Estimates, from a fitted model

Each compound, then its ML-estimated electrical resistivity [microhm-centimetres]
Mg2ReNi4B8C2 57
BPd 25.3
TaCoAuC (P6_3mc, no. 186) 61
Rh2Si2Tm 34.9
AlCo0.3Pd0.7 28.3
PW8 (I4/mmm, no. 139) 60
TbSi2Fe2 88
As2NiMo 143
NaRh12B6 47.2
Mn2Ni 40.1
Ga(NiGe)2 22.3
CeSiPd3 88
Hf2SnMo2C3 57
TmCo2B2N 58
Zr3SiC2 36.2
Sm(FeZr)2 116